Rough figures, taken from calculations and perturbed at random

Formula  Symmetry  Case  Functional  Binding energy of the complex (positive = bound) for Al_Hf[-1] + Y_Hf[-1] ⇌ (Al_Hf–Y_Hf)[-2] [eV]
o-HfO2  Pca2_1  complex formed by a substitutional Al impurity at the Hf site and a substitutional Y impurity at the Hf site (Al_Hf–Y_Hf)  approximate HSE06  0.27